Surrogate-model predictions

Calculations on a Na substitutional on Ga neighboring a Sb substitutional on Ga in monoclinic Ga2O3 with estimated HSE (remark: shallow levels aren't counted) yield a double donor level (2+/+) above E_v of 0.53 eV.

With surrogate HSE, we obtain for Fe on Ga's site next to La on Ga's site in wurtzite GaN (space group P63mc) (remark: shallow levels aren't counted) a donor level (+/0) above E_v of 0.49 eV.

With ML-estimated HSE, we obtain for C on O's site next to Te on O's site in rutile SnO2 (space group P42/mnm) (remark: shallow levels aren't counted) a transition level (2+/0) above E_v of 2.5 eV.

With ML-predicted HSE, we obtain for a B substitutional on C neighboring a F substitutional on C in 4H-SiC (remark: shallow levels aren't counted) a transition level (2+/0) above E_v of 1.41 eV.

Calculations on an Ag substitutional on In neighboring an Al substitutional on In in Ga1 In1 O4 Zn1 (space group P2/m) (ordered alloy) with estimated HSE (remark: shallow levels aren't counted) yield a donor level (+/0) above E_v of 0.37 eV.

Calculations on a S substitutional on O neighboring an O vacancy in rutile TiO2 with ML-predicted HSE (remark: shallow levels aren't counted) yield a transition level (6+/4+) above E_v of 1.19 eV.

With ML-estimated HSE, we obtain for a Nb substitutional on Ga neighboring N in an interstitial position in As1 Ga1 (remark: shallow levels aren't counted) an acceptor level (0/-) above E_v of 1.04 eV.

With ML-estimated HSE, we obtain for Mn on La's site next to a vacancy of La in rhombohedral LaAlO3 (space group R-3c) (remark: shallow levels aren't counted) a transition level (3-/4-) above E_v of 2.67 eV.

With ML-estimated HSE, we obtain for a F substitutional on O neighboring a Nb substitutional on Hf in baddeleyite-type HfO2 (remark: shallow levels aren't counted) a transition level (0/2-) above E_v of 5.67 eV.

Calculations on interstitial Cr next to interstitial La in hexagonal La2O3 (space group P-3m1) with ML-predicted HSE (remark: shallow levels aren't counted) yield a transition level (4+/3+) above E_v of 3.07 eV.

Calculations on a Mo substitutional on Sr neighboring a Zn substitutional on Ti in tetragonal SrTiO3 with ML-predicted HSE (remark: shallow levels aren't counted) yield a donor level (+/0) above E_v of 1.78 eV.

With estimated HSE, we obtain for a Ca substitutional on Hf neighboring a La substitutional on Hf in ordered Hf0.5Zr0.5O2 (space group Pc) (ordered alloy) (remark: shallow levels aren't counted) a transition level (-/3-) above E_v of 1.46 eV.

Calculations on Ni on Y's site next to interstitial O in cubic Y2O3 (space group Ia-3) with surrogate HSE (remark: shallow levels aren't counted) yield an acceptor level (0/-) above E_v of 1.66 eV.

With ML-estimated HSE, we obtain for C on O's site next to interstitial Na in bixbyite In2O3 (space group Ia-3) (remark: shallow levels aren't counted) a donor level (+/0) above E_v of 2.55 eV.

With estimated HSE, we obtain for a N substitutional on O neighboring a P substitutional on Zr in monoclinic ZrO2 (remark: shallow levels aren't counted) a transition level (5+/4+) above E_v of 1.04 eV.

Calculations on a Hf substitutional on Sn neighboring a W substitutional on Sn in romarchite (SnO) with ML-predicted HSE (remark: shallow levels aren't counted) yield a double donor level (2+/+) above E_v of 0.46 eV.

Calculations on La on Al's site next to interstitial Cu in α-Al2O3 (space group R-3c) with ML-estimated HSE (remark: shallow levels aren't counted) yield a transition level (+/-) above E_v of 7.01 eV.

Calculations on an Y substitutional on Ge neighboring Fe in an interstitial position in hexagonal GeO2 with estimated HSE (remark: shallow levels aren't counted) yield a double donor level (2+/+) above E_v of 0.62 eV.

With ML-estimated HSE, we obtain for Ag on a lattice site neighboring Ge on a lattice site in Si (remark: shallow levels aren't counted) an acceptor level (0/-) above E_v of 0.79 eV.

Calculations on a Fe substitutional on Mg neighboring H in an interstitial position in Mg1 O1 with ML-HSE (remark: shallow levels aren't counted) yield a double donor level (2+/+) above E_v of 2.29 eV.

Calculations on an As substitutional on N neighboring a Be substitutional on Al in Al1 N1 with estimated HSE (remark: shallow levels aren't counted) yield a donor level (+/0) above E_v of 1.56 eV.

Calculations on a Fe substitutional on Si neighboring a La substitutional on Si in beta-Si3N4 with surrogate HSE (remark: shallow levels aren't counted) yield an acceptor level (0/-) above E_v of 1.24 eV.

Calculations on a Cd substitutional on Si neighboring a P substitutional on Si in alpha-quartz SiO2 (space group P3221) with surrogate HSE (remark: shallow levels aren't counted) yield a transition level (-/3-) above E_v of 7.41 eV.

With ML-HSE, we obtain for Ga on a lattice site neighboring Zn on a lattice site in Ge (remark: shallow levels aren't counted) a double acceptor level (-/2-) above E_v of 0.27 eV.